* BaMn(C3H2O4)2·4H2O (C2/c, monoclinic), (011) surface plane: ML-r2SCAN+U+rVV10 ionization potential 5.37 eV
* MgSiAs2 (P-42c), (001) surface: ML-DFT-r2SCAN ionization potential 5.20 eV
* HgTaO3 (mercury tantalum oxide) (P-31m, trigonal), (10-11) surface plane: ML-r2SCAN+rVV10 ionization potential 7.20 eV
* YInN2 (Pmc21), (110) surface: ML-DFT-r2SCAN ionization potential 4.11 eV
* LiCdZrNbO6 (Pc), (010) surface: ML-DFT-r2SCAN ionization potential 6.78 eV
* ThH2Te (Pmmn, orthorhombic), (010) surface plane: ML-DFT-r2SCAN ionization potential 5.37 eV
* NaNbTeS6 (P4_2nm, tetragonal), (110) surface plane: ML-DFT-r2SCAN ionization potential 5.55 eV
* Zn2BeS3 (zinc beryllium sulfide) (Cmc2_1, orthorhombic), (130) surface plane: ML-r2SCAN+rVV10 ionization potential 6.55 eV